Estimates, from a fitted model

# ML-estimated band-gap energy [electronvolts]; ML-estimated volume per atom [Å³]; ML-estimated static dielectric constant; ML-estimated bulk modulus [GPa]
Mg₂.₇₇₁Zn₀.₂₀₃OS₃ is 3.3 17.4 9.4 66
WSe₁.₅Te₀.₅ is 1.4 22 13.3 50
Ho(IO3)3 is 4.2 15.1 12.4 45
IrBiCuS₃ is 0.60 19.7 27.2 64
SSi₃As₃ is 1.6 22 12.2 41
F₁₂H₈Cl₂CuN₄ is 3.5 11.6 3.77 12
Ca₃Fe₂Ir₀.₀₁Si₂.₉₉O₁₂ is 2.8 11.0 11.0 160
RbLuZnS3 is 3.3 25 10.7 35
Sr₃SiBi₂Se₈ is 1.2 28 32.4 38
Sr₀.₉₄Eu₁.₀₆GeSe₄ is 2.0 28 11.1 36
LiSrSb₃O₆ is 3.2 16.7 10.9 37
AgCsSe is 1.7 33 9.5 21
Ag₅AsS₄Cl₂ is 2.1 22 11.6 35
Os₂Sn₂O₇ is 0.62 11.6 15.1 220
Cu₃TiS₄Ag is 1.6 18.5 9.0 66
RbGaBr4 is 4.5 36 5.6 11
YbGa₃Bi₁.₆B₂.₄O₁₂ is 3.3 11.5 16.9 120
Pr₀.₈Ce₃.₂Se₃O₄ is 1.5 20 22.2 80
FeGeTe₃ is 0.44 27 16.7 33
Tb₀.₉₆Y₀.₀₄IO is 4.3 24 11.7 40
Tb₀.₀₂Bi₀.₉₈VO₄ (I4₁/amd) is 2.7 14.1 39.0 100
K₂BaP₂Se₀.₃₆S₅.₆₄ is 3.6 27 8.3 21
FeSnBO₄ is 2.3 11.7 12.1 90
Fe₁.₄Ni₀.₆N₃ is 0.78 10.2 15.7 140